bilayer TiAs2 by ML-r2SCAN+rVV10 (remark: this method failed a lab check) => work of separation 0.43 J/m²
Ca$_4$PrCrPb$_3$O$_{13}$ [No. 36] by ML-DFT (r2SCAN) => energy of formation -2.3 eV/atom
a-As$_5$Si$_{56}$S$_{39}$ by ML-r2SCAN+rVV10 (remark: a learned potential made the glass) => Young's modulus 42 GPa
InSCl [No. 198] by ML-DFT (r2SCAN) => electronic permittivity by r2SCAN 4.6
CuAu(101) on top of Ta$_2$C(01$\bar{1}$2) by ML-r2SCAN+rVV10 (remark: this method failed a lab check) => work of separation 3.4 J/m²
a-Ge$_{16}$Hf$_{70}$S$_{14}$ by ML-r2SCAN with HSE06's shift (remark: a learned potential made the glass; this method failed a lab check) => estimated Tauc gap 2.8 eV
monolayer WSi2N4 on Td-WTe2 by ML-r2SCAN+rVV10 => unrelaxed work of separation 0.3 J/m²
a-Ga$_{27}$S$_{62}$Se$_{11}$ by an ML model of a learned potential => density 3.0 g/cm³
Ga14Ge9O31F16 [Pmn21] by ML-DFT (r2SCAN) => mean lattice thermal conductivity with one isotope of each element at 300 K by the Boltzmann equation in r2SCAN 9 W/(m K)
Co$_{81}$Hf$_{19}$ metallic glass by ML-DFT (r2SCAN) (remark: a learned potential made the glass) => formation energy 0.0 eV/atom
SrSO$_4$(310) [No. 141] by ML-DFT (r2SCAN) => surface energy 0.5 J/m2
LiAlGeHfN$_4$ [No. 7] by ML-G0W0 with spin-orbit coupling => estimated band gap 4.8 eV
YCu$_2$/CdZnTe$_2$(001) contact by ML-r2SCAN with HSE06 band edges (remark: this method failed a lab check) => electron barrier 0.3 eV
BaSbSe2F [P-1], (001) surface by ML-r2SCAN+rVV10 => ionization energy 5.8 eV
Y in the Rh matrix (T = 600 K) by ML-DFT (r2SCAN) => free energy of segregation to grain boundaries -1.2 eV
Rb$_2$Ba$_6$Sb$_5$HS(001) [No. 140] by ML-DFT (r2SCAN) => ionization energy 2.2 eV